Calculated results with some random noise added

4H-silicon carbide [P6_3mc, #186], F–Ga defect pair (F_i–Ga_Si); approximate DFT-HSE06 (remark: at or just beyond a band edge in HSE06); (0/+) charge transition level above the VBM -0.2 eV
MgO [Fm-3m], Ga on Mg's site next to a vacancy of Mg; approximate DFT-HSE06; (3-/-) charge transition level above the VBM 6.46 eV
InGaZnO4 (IGZO) [P2/m, #10], vacancy–Al defect pair (v_In–Al_Zn), an ordered alloy; approximate DFT-HSE06 (remark: Al_Zn–v_In can rearrange into a lower defect); (2-/-) charge transition level above the VBM 0.87 eV
h-boron nitride, Si–O defect pair (Si_B–O_N); approximate DFT-HSE06 (remark: O_N–Si_B(-2) may not be converged); (2-/0) charge transition level above the VBM 5.27 eV